# A fitted model's guesses for known or invented materials (not first-principles results)

ML-r²SCAN predicts that a Ru3Tc/a-HfSiO4 gate stack, with 7 interfacial O atoms per nm² (remark: a learned potential made the glass; this method failed a lab check) has a WF_eff of 5.6 eV.

ML-r²SCAN gives a crystalline HfWN2/a-Al2O3 gate stack, with 7 interfacial O atoms per nm² (remark: a learned potential made the glass; this method failed a lab check) a WF_eff of 5.1 eV.